Estimates for ideal, clean interfaces

ML-r2SCAN+rVV10 run on Sr(111) on B-ended YB2(0001) (aluminium diboride structure) (remark: this method has passed no lab check, and failed one on pairs that react) finished: work of separation W_sep = 3.23 J m⁻²
ML-r2SCAN+rVV10 run on ZnSe2(110) with a HoTl(110) overlayer (remark: this method failed a lab check: work of separation) finished: work of separation W_sep = 2.68 J m⁻²
ML-r2SCAN+rVV10 run on PbBrF(001) with a hexagonal C(0001) overlayer (remark: this method failed a lab check: work of separation) finished: work of separation W_sep = 0.24 J m⁻²
ML-r2SCAN+rVV10 run on Si2N2O(110) with a Ta2C(0001) overlayer (remark: this method failed a lab check: work of separation) finished: work of separation W_sep = 2.81 J m⁻²